{"compound": "MoRh on an a-SiO2 substrate", "method": "ML-r²SCAN", "remark": "a learned potential made the glass; this method failed a lab check", "effective work function [eV]": 4.33}
{"compound": "Sc6NbInRu8", "space_group": "P2/m", "method": "ML-r²SCAN", "bulk modulus [GPa]": 170}
{"compound": "Y15As5O21", "space_group": "P2_1/m", "method": "ML-r²SCAN", "predicted band gap [eV]": 0.39}
{"compound": "Ba3Te2Se2", "space_group": "C2/m", "system": "neutral missing selenium atom (v_Se), in the selenium-rich limit", "method": "ML-r²SCAN", "formation energy [eV]": 1.76}
{"compound": "RuSb16Si16Te47", "space_group": "P1", "method": "ML-r2SCAN+rVV10", "shear modulus [GPa]": 14.5}
{"compound": "Ti(0001) on Pb-terminated tetragonal perovskite-structured PbTiO3(100)", "method": "ML-r2SCAN+rVV10", "remark": "this method failed a lab check", "work of separation [J/m²]": 1.98}
{"compound": "HfTaCo", "space_group": "Amm2", "method": "ML-r²SCAN", "formation energy [eV/atom]": -0.14}
{"compound": "crystalline NbN on an a-HfSiO4 substrate", "method": "ML-r²SCAN", "remark": "a learned potential made the glass; this method failed a lab check", "effective work function [eV]": 3.91}
{"compound": "Sr3In2P4", "space_group": "Pnnm", "system": "lithium atom occupying a strontium lattice site (Li_Sr)", "method": "ML-r2SCAN+rVV10 with HSE06 band edges", "remark": "further charges may be stable", "transition level above valence band (0/-1) [eV]": 0.03}
{"compound": "Fm-3m InTe(110) on P-6m2 NbN(10-10)", "method": "ML-r2SCAN+rVV10", "remark": "this method failed a lab check", "work of separation [J/m²]": 0.72}
{"compound": "amorphous As38Se37Si25", "method": "ML-r2SCAN+rVV10", "remark": "a learned potential made the glass", "density [g/cm³]": 3.76}
{"compound": "SrMn2O6", "space_group": "P-31m", "method": "ML-r2SCAN+U", "bulk modulus [GPa]": 112}